Surrogate-model predictions

Compound & Method & Remark & W_sep [J/m²] \\
\hline
molybdenum dioxide (10-1) (P21/c)/magnesium bismuthate (101) (P42/mnm) & estimated r2SCAN+rVV10 & this method failed a lab check: work of separation & 2.8 \\
NdHg(110) (Pm-3m)/tungsten carbide (10-10) (P-6m2) & estimated r2SCAN+rVV10 & - & 2.8 \\